AgVNO5 (C2/m, monoclinic), vanadium self-interstitial
functional: ML-r2SCAN with HSE06 band edges
remark: further charges may be stable
E(1+/0) - E_VBM: 1.49 eV

GaGeTe(0001) [R-3m] with a Ti3Al(0001) [P63/mmc] overlayer
functional: ML-r2SCAN+rVV10 with HSE06 band edges
remark: this method failed a lab check
Schottky barrier height for electrons: 0.45 eV

Fm-3m TiN(100) on Fm-3m Rb2Te(111)
functional: ML-r2SCAN+rVV10 with HSE06 band edges
remark: this method failed a lab check
Schottky barrier height for electrons: 0.48 eV

amorphous Ge8Sc4Te74As14
functional: ML-HSE06
remark: a learned potential made the glass
predicted bandgap without tail states: 1.30 eV

CrTeO3·3H2O (P212121, orthorhombic)
functional: ML-r2SCAN+U+rVV10
conduction-band effective mass: 6.1 m_e

crystalline RuZrN2 on amorphous Al2O3
functional: ML-r2SCAN
remark: a learned potential made the glass; this method failed a lab check
gate electrode EWF: 3.60 eV

β-Al0.25In0.25Ga1.5O3/β-Al1.5In0.25Ga0.25O3 heterojunction grown on β-Al0.5Ga1.5O3(010)
functional: an ML model of a dielectric-dependent hybrid+SOC
remark: this method failed a lab check
hole barrier from β-Al0.25In0.25Ga1.5O3 into β-Al1.5In0.25Ga0.25O3: 0.23 eV

Cd2O(OH)2 (P-3m1, trigonal)
functional: ML-HSE06
optical dielectric constant: 3.55

CaSc2SbTeP (I4mm, tetragonal)
functional: ML-r2SCAN
shear modulus of elasticity: 36.4 GPa

MoSi2(110)/single-layer MoSSe (Se side down)
functional: ML-r2SCAN+rVV10 with HSE06 band edges
remark: this method failed a lab check
Schottky barrier height for electrons: 0.65 eV

CdAl2S4 (Fd-3m, cubic), sulfur-on-cadmium antisite defect, in the growth environment that most promotes this defect
functional: ML-r2SCAN+rVV10 with HSE06 band edges
remark: further charges may be stable
E_form (E_F at midgap): 1.54 eV

In-Sb-Si-Se glass (34 at.% Sb, 20 at.% Si and 9 at.% Se, balance In)
functional: ML-r2SCAN+rVV10
remark: a learned potential made the glass
Young's modulus E: 44.1 GPa